{"formula": "AgInSTe", "sg": "No. 24", "case": "antisite sulfur on the tellurium sublattice, under the most favorable growth conditions for the defect", "xc": "ML-r²SCAN+rVV10 with HSE06 band edges", "remark": "further charges may be stable", "formation energy ΔE_f with the Fermi level at the center of the bandgap [eV]": 0.00}
{"formula": "As2CoRhZr2", "sg": "No. 6", "case": "rhodium vacancy, under the most favorable growth conditions for the defect", "xc": "ML-r²SCAN with HSE06 band edges", "remark": "further charges may be stable", "formation energy ΔE_f with the Fermi level at the center of the bandgap [eV]": 0.90}
{"formula": "MgNi2Se3", "sg": "No. 9", "case": "substitutional sulfur impurity at the selenium site", "xc": "an ML model of the study of a defect (r²SCAN, against HSE06's band edges, with one trapped carrier's self-interaction removed)", "remark": "further charges may be stable", "defect formation energy at mid-gap under the most favorable growth conditions [eV]": 0.15}
{"formula": "AsCd2Ge2P3", "sg": "No. 5", "case": "interstitial strontium", "xc": "an ML model of the study of a defect (r²SCAN, against HSE06's band edges)", "remark": "further charges may be stable", "defect formation energy at mid-gap under the most favorable growth conditions [eV]": 3.32}